These calculated values have been blurred a little, so none is exact

| Crystal | Space group | Case | Theory | Remark | Result |
|---|---|---|---|---|---|
| bulk 2H-WS2 | - | C_S-O_S pair | approximate HSE06 | - | energy gain upon C_S(-2) + O_S(0) → C_S–O_S(-2) 0.12 eV |
| GaSb | - | Si(Ga) diffusing via V(Ga) with charge -2, zinc-blende | approximate r2SCAN | - | rate-limiting migration barrier (in all three dimensions) 1.82 eV |
| β-Ga2O3 | C2/m | substitutional F on the O sublattice paired with Mg replacing a Ga atom | approximate HSE06 | - | energy gain upon F_O(+1) + Mg_Ga(0) → F_O–Mg_Ga(+1) 0.67 eV |
| SrTiO3 | I4/mcm | Ag migration by the interstitial mechanism, tetragonal, charge +1 | approximate HSE06 | - | kinetic barrier to long-range diffusion (in all three dimensions) 1.29 eV |
| monoclinic HfO2 | P21/c | F at an O site paired with an In atom occupying a Hf site | approximate HSE06 | - | transition level above valence band (+1/0) 0.46 eV |
| C | - | Sb_int in the 0 charge state, diamond-cubic, unpaired electrons: 1 | approximate r2SCAN | - | migration enthalpy (in all three dimensions) 5.78 eV |
| 4H-SiC | P63mc | Ga occupying one Si site as a nearest neighbour of one Ga atom in place of a host Si atom | approximate HSE06 | - | energy gain upon Ga_Si(-1) + Ga_Si(-1) → Ga_Si–Ga_Si(-2) -0.51 eV |
| diamond cubic Si | Fd-3m | Au_Si-F_i complex | approximate HSE06 | - | charge-neutral pair binding energy 1.93 eV |
| bixbyite In2O3 | - | F on O's site next to Zn on In's site | approximate HSE06 | - | binding energy with pair and constituents neutral 2.35 eV |
| monoclinic ZrO2 | - | nearest-neighbor pair of a missing O atom and substitutional Cl on the O sublattice | approximate HSE06 | - | binding energy of the +2 complex 0.37 eV |
| CdTe | F-43m | migration of interstitial K, zinc-blende, charge +1 | approximate HSE06 | - | migration barrier (in all three dimensions) 0.76 eV |
| tetragonal rutile SnO2 | - | vacancy of O next to a vacancy of Sn | approximate HSE06 | v_O–v_Sn(+2) can rearrange into a lower defect; the host may rearrange around v_O–v_Sn(+2); a lower state of v_O–v_Sn(+2) may be missing; v_O–v_Sn can rearrange into a lower defect; v_Sn(0) can rearrange into a lower defect; the host may rearrange around v_Sn(0); v_Sn can rearrange into a lower defect | pair binding energy (v_O(+2) + v_Sn(0) → v_O–v_Sn(+2)) 2.09 eV |